These calculated values have been blurred a little, so none is exact

bixbyite In2O3, C occupying one O site with the Mo_In substitutional defect as its nearest neighbour; approximate HSE06 (remark: C_O–Mo_In(+6) has rearranged away from the named sites; C_O–Mo_In(+6) may not be converged; the host may rearrange around C_O–Mo_In(+6); a level of C_O–Mo_In may be missing); thermodynamic +6/+3 level above the valence band 1.53 eV
o-HfO2 (Pca21), Sc_Hf-Ta_Hf pair; approximate HSE06 (remark: some electrons of Sc_Hf–Ta_Hf(-6) may be the host's own; Sc_Hf–Ta_Hf(-6) may not be converged; some electrons of Sc_Hf–Ta_Hf(-8) may be the host's own; Sc_Hf–Ta_Hf(-8) may not be converged); energy of the -6/-8 transition below the conduction band bottom 0.84 eV